Surrogate-model predictions

With estimated r2SCAN+rVV10, we obtain for a film of I-4 Ni3P (100) on Pm-3m VTc (100) an interface separation energy of 5.3 J/m2.
With estimated r2SCAN+rVV10, we obtain for a film of Cmcm HfGe2 (010) on P-6m2 WC (10-11) an interface separation energy of 4.3 J/m2.
Calculations on a film of P63/mmc Ta2AlC (0001) on I41/a CaWO4 (001) with estimated r2SCAN+rVV10 (remark: this method failed a lab check: work of separation) yield an interface separation energy of 2.1 J/m2.
Calculations on a film of P4/mmm NbIr (100) on P-43m Cu3TaSe4 (110) with estimated r2SCAN+rVV10 (remark: this method failed a lab check: work of separation) yield an interface separation energy of 2.3 J/m2.
Calculations on a film of Cmcm HfGe2 (010) on Pnma LaGaO3 (001) with estimated r2SCAN+rVV10 (remark: this method failed a lab check: work of separation) yield an interface separation energy of 2.1 J/m2.
With estimated r2SCAN+rVV10, we obtain for a film of R-3 Mo3Te4 (10-11) on Pm-3m LaZn (110) an interface separation energy of 1.7 J/m2.
Calculations on I-42m V3S(110) on P42/mnm TiO2(110) with estimated r2SCAN+rVV10 (remark: this method failed a lab check: work of separation) yield an interface separation energy of 1.9 J/m2.
Calculations on a film of I4/mcm Zr2Ni (211) on I41md NbP (001) with estimated r2SCAN+rVV10 yield an interface separation energy of 4 J/m2.
With estimated r2SCAN+rVV10, we obtain for a film of Fd-3m YIr2 (110) on Fd-3m PrMg2 (111) an interface separation energy of 3.5 J/m2.
With estimated r2SCAN+rVV10, we obtain for R-3m PdCoO2(01-12) on Pm-3m ScPt3(110) an interface separation energy of 2.4 J/m2.
With estimated r2SCAN+rVV10, we obtain for Ti(0001) on BN(110) (zinc blende structure) (remark: this method failed its lab check) a work of interfacial separation per unit area of 3.7 J/m2.
With estimated r2SCAN+rVV10, we obtain for a film of P6/mmm NbB2 (10-11) on P63/mmc Er (0001) an interface separation energy of 3.5 J/m2.